trigonal La2O3(0001) with a cubic antiperovskite Ca3PN(100) overlayer by ML-r2SCAN+rVV10 (remark: this method failed a lab check) → work of separation 1.15 J/m²
monoclinic Ta6S(10-1) with a cubic GaAs(111)B overlayer by ML-r2SCAN+rVV10 (remark: this method failed a lab check) → work of separation 3.08 J/m²